Values estimated by a neural network for possibly hypothetical materials

W(110) on top of SrHfO3(001) by ML-r²SCAN+rVV10 (remark: this method failed a lab check) → work of separation 2.0 J/m²
La(111) on CeO2(110) (fluorite structure) by ML-r²SCAN+rVV10 (remark: this method failed a lab check) → work of separation 2.7 J/m²
Cu3Au(111) on top of NaTaO3(010) by ML-r²SCAN+rVV10 (remark: this method failed a lab check) → work of separation 0.6 J/m²
La(111) on Ni2Si(210) (Co2Si structure) by ML-r²SCAN+rVV10 (remark: this method failed a lab check) → work of separation 3.2 J/m²
CoAl(110) on top of VC(110) by ML-r²SCAN+rVV10 (remark: this method failed a lab check) → work of separation 4.3 J/m²
TiN(001) on top of SrMoO4(001) by ML-r²SCAN+rVV10 (remark: this method failed a lab check) → work of separation 0.9 J/m²
CuPd(110) on top of Al-ended V2AlC(0001) by ML-r²SCAN+rVV10 (remark: this method failed a lab check) → work of separation 4.0 J/m²
Ta(110) on top of TiC(110) by ML-r²SCAN+rVV10 (remark: this method failed a lab check) → work of separation 5.6 J/m²
Li(110) on V2O5(001) (shcherbinaite structure) by ML-r²SCAN+rVV10 (remark: this method failed a lab check) → work of separation 3.5 J/m²
La(111) on NiGe(210) (MnP structure) by ML-r²SCAN+rVV10 (remark: this method failed a lab check) → work of separation 2.9 J/m²
Al(001) on top of Ta2C(01−12) by ML-r²SCAN+rVV10 (remark: this method failed a lab check) → work of separation 3.4 J/m²
Pt(001) on top of NbN(001) by ML-r²SCAN+rVV10 (remark: this method failed a lab check) → work of separation 3.5 J/m²
Bi(0001) on Hf-ended SrHfO3(101) (orthorhombic perovskite structure) by ML-r²SCAN+rVV10 (remark: this method failed a lab check) → work of separation 0.5 J/m²
V(110) on top of O-ended PtCoO2(0001) by ML-r²SCAN+rVV10 (remark: this method failed a lab check) → work of separation 5.5 J/m²
CuPd(110) on top of Ti5Si3(10−10) by ML-r²SCAN+rVV10 (remark: this method failed a lab check) → work of separation 4.0 J/m²
Ga(010) on La2O3(0001) (A-type sesquioxide structure) by ML-r²SCAN+rVV10 (remark: this method failed a lab check) → work of separation 0.9 J/m²
Cu3Au(111) on top of BP(110) by ML-r²SCAN+rVV10 (remark: this method failed a lab check) → work of separation 2.1 J/m²
TiN(001) on top of LaOBr(001) by ML-r²SCAN+rVV10 (remark: this method failed a lab check) → work of separation 0.3 J/m²
Sb(0001) on top of BeAl2O4(100) by ML-r²SCAN+rVV10 (remark: this method failed a lab check) → work of separation 0.5 J/m²
Cu3Au(111) on top of PdCoO2(01−12) by ML-r²SCAN+rVV10 (remark: this method failed a lab check) → work of separation 1.9 J/m²
Sn(100) on top of Y2O3(110) by ML-r²SCAN+rVV10 (remark: this method failed a lab check) → work of separation 0.8 J/m²
Li(110) on top of Mo2N(101) by ML-r²SCAN+rVV10 (remark: this method failed a lab check) → work of separation 2.4 J/m²
Zn(0001) on top of SrF2(111) by ML-r²SCAN+rVV10 (remark: this method failed a lab check) → work of separation 0.4 J/m²
Bi(0001) on RuSi(110) (caesium chloride structure) by ML-r²SCAN+rVV10 (remark: this method failed a lab check) → work of separation 1.0 J/m²
Y(0001) on top of GaN(10−10) by ML-r²SCAN+rVV10 (remark: this method failed a lab check) → work of separation 3.0 J/m²
CuPd(110) on top of SrO(110) by ML-r²SCAN+rVV10 (remark: this method failed a lab check) → work of separation 1.5 J/m²
Cu(111) on top of Al2SiO5(101) by ML-r²SCAN+rVV10 (remark: this method failed a lab check) → work of separation 0.7 J/m²
Ta(110) on top of IrO2(110) by ML-r²SCAN+rVV10 (remark: this method failed a lab check) → work of separation 5.1 J/m²
K(110) on top of V-ended SrVO3(001) by ML-r²SCAN+rVV10 (remark: this method failed a lab check) → work of separation 1.3 J/m²
Sn(100) on top of Zr-ended CaZrO3(010) by ML-r²SCAN+rVV10 (remark: this method failed a lab check) → work of separation 0.7 J/m²
Pt(001) on B-ended TiB2(0001) (aluminium diboride structure) by ML-r²SCAN+rVV10 (remark: this method failed a lab check) → work of separation 4.9 J/m²
CuZn(110) on top of KCl(110) by ML-r²SCAN+rVV10 (remark: this method failed a lab check) → work of separation 0.4 J/m²